Approximate values from a learned model for real and hypothetical materials (not first-principles results):

Crystal	Space group	Case	Theory	Remark	Result
SrCa5S6	C2/m	calcium-site iron	ML-r²SCAN with HSE06 band edges	further charges may be stable	E(0/1+) - E_VBM 1.16 eV
Ti-terminated tetragonal perovskite-structured PbTiO3(100) with a NiAl(110) overlayer	-	-	ML-r²SCAN+rVV10	this method failed a lab check	interfacial cleavage energy 1.27 J/m²
amorphous SiO2/HfO2 with a mixed-oxide dipole layer (75% Y, 25% Zr)	-	-	ML-r²SCAN	a learned potential made the glass; this method failed a lab check; the HfO2 is largely crystalline	ΔV_T -0.307 V
Lu2Al4ZnGeS8	Pnma	zinc-site zirconium	ML-HSE06	further charges may be stable	E(1-/0) - E_VBM 2.11 eV
junction between Si0.59375Ge0.28125Sn0.125 and Si1−xGex (x = 0.6875) on InP(001)	-	-	ML-HSE06 + SOC	this method failed a lab check	barrier height for holes going from Si0.59375Ge0.28125Sn0.125 to Si0.3125Ge0.6875 -0.13 eV
C2/m TaSb2(20-1) on I-42m NiSi3P4(100)	-	-	ML-r²SCAN+rVV10 with HSE06 band edges	this method failed a lab check	n-type Schottky barrier height 0.57 eV
a-Sb0.44S0.42Ge0.14	-	-	ML-r²SCAN+rVV10	a learned potential made the glass	modulus of elasticity 25.7 GPa
SiSO4	P21	-	ML-HSE06	-	static k value 4.10
MgSnAs2	I-42d	-	ML-r²SCAN	-	isotopically pure average lattice thermal conductivity at room temperature (r2SCAN, BTE) 13.9 W/(m K)
YB12(100)/MgSe2(100) interface	-	-	ML-r²SCAN+rVV10 with HSE06 band edges	this method failed a lab check	n-type Schottky barrier height 1.76 eV
CaSr3Al2	Pmc21	-	ML-r²SCAN	-	estimated E_g 0.00 eV
monolayer phosphorene on CoSi2(111)	-	-	ML-r²SCAN+rVV10 with HSE06 band edges	this method failed a lab check	n-type Schottky barrier height 0.56 eV
junction between AlP and AlxGa1−xSb (x = 0.25) on AlSb(001)	-	-	ML-HSE06 + SOC	this method failed a lab check	barrier height for holes going from AlP to Al0.25Ga0.75Sb -0.80 eV
a-Si0.77La0.13Ge0.1O1.94	-	-	ML-r²SCAN	a learned potential made the glass	DC dielectric constant 5.97
GaAs3	R3m	-	ML-r²SCAN+rVV10	-	estimated E_g 0.00 eV
ZrRuSi/CdSe(0001) interface	-	-	ML-r²SCAN with HSE06 band edges	this method failed a lab check	n-type Schottky barrier height -0.49 eV
Se12H8ClN3OS	P-1	-	ML-r²SCAN+rVV10	-	effective mass of electrons 1.75 mₑ
PdP2O7	P21/c	at 300 K	ML-r²SCAN	-	lattice thermal conductivity κ_pure of isotopically pure material 6.6 W/(m K)
NiErCl5	Fddd	-	ML-r²SCAN+U+rVV10	-	ΔE_f -1.90 eV atom⁻¹
Zr2N2Se	P63/mmc	-	ML-r²SCAN	-	ΔE_f -1.89 eV atom⁻¹
a-Se0.34Ge0.32Te0.29Mg0.05	-	-	ML-r²SCAN+D3	a learned potential made the glass	estimated E_g excluding tail states 1.25 eV
BaAu2Al9	P6/mmm	-	ML-r²SCAN	-	bulk resistivity at room temperature 23.8 μΩ-cm
CuHg3InO5	P21	-	ML-r²SCAN+rVV10	-	ΔE_f -0.78 eV atom⁻¹
LaNb2ZnAgSe3S3	P-1	-	ML-r²SCAN	-	ΔE_f -1.21 eV atom⁻¹